Machine-learning estimates, not calculations

ML-predicted DFT-HSE06 run on beta-Si3N4 (space group P63/m), Ca on Si's site next to Sn on Si's site (remark: shallow levels aren't counted) finished: (-/2-) thermodynamic transition level above the valence band edge = 1.96 eV
ML-DFT-HSE06 run on 2H-WSe2 (space group P63/mmc), O on Se's site next to Sb on W's site finished: Eb (positive if bound) for neutral pair from neutral constituents = 0.22 eV
ML-estimated DFT-HSE06 run on monoclinic HfO2 (space group P21/c), Se on O's site next to Ti on Hf's site finished: Eb (positive if bound) for Fermi level at the host's own trapped hole's level = 0.34 eV
ML-DFT-HSE06 run on alpha-quartz SiO2, Be–Zn defect pair (Be_Si–Zn_Si) finished: Eb (positive if bound) for Be_Si^{0} + Zn_Si^{+} -> (Be_Si-Zn_Si)^{+} = 1.97 eV